Surrogate-model predictions

| Formula | Theory | Remark | W_sep [J/m²] |
|---|---|---|---|
| SrTiO3(100)/CaGe2O5(010) | ML-predicted r2SCAN+rVV10 | - | 1.1 |
| hexagonal NbN(10-10)/Nb5Si3(100) | ML-predicted r2SCAN+rVV10 | - | 2.8 |
| Cu(111)/PrCd(100) | ML-predicted r2SCAN+rVV10 | - | 2.5 |
| Rh(100)/TiGa3(112) | ML-predicted r2SCAN+rVV10 | - | 4.9 |
| Os(10-10)/Nb2Se(001) | ML-predicted r2SCAN+rVV10 | - | 2.7 |
| Pnma ZrPtGe(100) on Cmc21 Cs2S3(010) | ML-predicted r2SCAN+rVV10 | this method failed a lab check: work of separation | 2.7 |
| Ta(110)/NiTiO3(0001) | ML-predicted r2SCAN+rVV10 | this method failed a lab check: work of separation | 2.5 |
| Pm-3m Ti3InN(100) on P42/mnm CrO2(100) | ML-predicted r2SCAN+rVV10 | - | 4.1 |
| Cu3Ge(100)/Ta2Se(001) | ML-predicted r2SCAN+rVV10 | - | 0.7 |
| Ti3Se4(10-10)/BaMgF4(010) | ML-predicted r2SCAN+rVV10 | this method failed a lab check: work of separation | 0.7 |
| Fm-3m Au(100) on P-3m1 Mg3Sb2(10-11) | ML-predicted r2SCAN+rVV10 | this method failed a lab check: work of separation | 1.4 |
| LuS(100)/Si3Ge(110) [diamond structure (100)] | ML-predicted r2SCAN+rVV10 | this method failed a lab check: work of separation | 2 |